Within ML-r²SCAN, the Yb<sub>2</sub>Cu<sub>2</sub>O<sub>5</sub> (100) surface (space group Pna2<sub>1</sub>, #33) is found to have an ionization potential of 5.12 eV. the NaInH<sub>4</sub> (001) surface (space group Pnma, #62) was studied in ML-r²SCAN, where its ionization potential equals 6.68 eV. the Ag<sub>2</sub>NiSnO<sub>4</sub> (11-1) surface (space group P2/m, #10) was studied in ML-r²SCAN, where its ionization potential equals 5.24 eV. The (11-20) surface of KSn3O4 (space group R3m) was studied in ML-r²SCAN, where its ionization potential equals 4.54 eV. The (001) surface of Ba3InP3 (space group Pnma) was studied in ML-r²SCAN, where its ionization potential equals 2.36 eV. The (102) surface of Ba14LaBe7Sb15 (space group Pmc21) was studied in ML-r²SCAN+rVV10, where its ionization potential equals 3.31 eV. Within ML-r²SCAN+rVV10, the (10-14) surface of SrAs2Se4 (space group R-3m) is found to have an ionization potential of 4.73 eV. The (311) surface of Tm2Ti2O7 (space group Fd-3m) was studied in ML-r²SCAN (remark: 4f levels left out), where its ionization potential equals 6.17 eV. the Ir<sub>3</sub>N<sub>3</sub>I<sub>3</sub> (001) surface (space group C2/c, #15) was studied in ML-r²SCAN+D4, where its ionization potential equals 5.17 eV. Within ML-r²SCAN+rVV10, the TePSeBr<sub>6</sub> (2-1-13) surface (space group P3<sub>1</sub>12, #151) is found to have an ionization potential of 6.28 eV. the K<sub>2</sub>UTeO<sub>7</sub> (100) surface (space group P2<sub>1</sub>/c, #14) was studied in ML-r²SCAN, where its ionization potential equals 4.54 eV. Within ML-r²SCAN+D4, the BaLa<sub>2</sub>SCl<sub>2</sub>O<sub>6</sub> (10-10) surface (space group P6<sub>3</sub>mc, #186) is found to have an ionization potential of 6.00 eV. the Rb<sub>2</sub>Ag<sub>2</sub>NpSe<sub>4</sub> (201) surface (space group C2/m, #12) was studied in ML-r²SCAN+rVV10, where its ionization potential equals 4.01 eV. the K<sub>3</sub>AgSe<sub>2</sub> (11-20) surface (space group R-3c, #167) was studied in ML-r²SCAN, where its ionization potential equals 3.28 eV. the TiZn<sub>6</sub>O<sub>8</sub> (120) surface (space group I-4, #82) was studied in ML-r²SCAN+rVV10, where its ionization potential equals 6.32 eV. The (010) surface of KAcW2O8 (space group C2/c) was studied in ML-r²SCAN, where its ionization potential equals 5.88 eV. Within ML-r²SCAN, the MgCa<sub>3</sub>O<sub>4</sub> (110) surface (space group P2/m, #10) is found to have an ionization potential of 4.29 eV. the Ge<sub>2</sub>As<sub>2</sub>S<sub>6</sub> (10-1) surface (space group P2<sub>1</sub>/c, #14) was studied in ML-r²SCAN+D4, where its ionization potential equals 5.89 eV. Within ML-r²SCAN, the MgMnHfS<sub>4</sub> (031) surface (space group Imma, #74) is found to have an ionization potential of 5.33 eV. the KInTe<sub>2</sub> (100) surface (space group I4/mcm, #140) was studied in ML-r²SCAN+rVV10, where its ionization potential equals 5.73 eV. Within ML-r²SCAN, the cupric molybdate (100) surface (space group P2/c, #13) is found to have an ionization potential of 7.17 eV. Within ML-r²SCAN+rVV10, the (10-12) surface of SrSb2O6 (space group P-31m) is found to have an ionization potential of 6.86 eV. the SrMn<sub>2</sub>As<sub>2</sub> (10-14) surface (space group R-3m, #166) was studied in ML-r²SCAN, where its ionization potential equals 3.53 eV. Within ML-r²SCAN, the (010) surface of HgAlPSe (space group Pmn21) is found to have an ionization potential of 5.57 eV.